Learned estimates of DFT results for known or invented materials.

According to ML-r2SCAN+rVV10, Rh (111) on a V-terminated aluminium diboride-type VB2 (0001) substrate (remark: this method failed a lab check) has an ideal work of separation (W_sep) of 6.17 J/m^2.
According to ML-r2SCAN+rVV10, La (001) on a rhombohedral MoB2-type MoB2 (10−14) substrate (remark: this method failed a lab check) has an ideal work of separation (W_sep) of 3.24 J/m^2.
At the ML-r2SCAN+rVV10 level, Pd (111) on a rutile-type MgF2 (101) substrate (remark: this method failed a lab check) shows an ideal work of separation (W_sep) of 0.59 J/m^2.
According to ML-r2SCAN+rVV10, Al (111) on a fluorite-type PbF2 (111) substrate (remark: this method failed a lab check) has an ideal work of separation (W_sep) of 0.68 J/m^2.
According to ML-r2SCAN+rVV10, Mo (110) on a V-terminated cubic perovskite-type SrVO3 (001) substrate (remark: this method failed a lab check) has an ideal work of separation (W_sep) of 3.18 J/m^2.
According to ML-r2SCAN+rVV10, Pd (001) on a rutile-type IrO2 (110) substrate (remark: this method failed a lab check) has an ideal work of separation (W_sep) of 2.32 J/m^2.
At the ML-r2SCAN+rVV10 level, Cu (001) on a ζ-Fe2N-type Mo2C (110) substrate (remark: this method failed a lab check) shows an ideal work of separation (W_sep) of 3.47 J/m^2.
According to ML-r2SCAN+rVV10, K (110) on an orthorhombic perovskite-type YAlO3 (100) substrate (remark: this method failed a lab check) has an ideal work of separation (W_sep) of 0.55 J/m^2.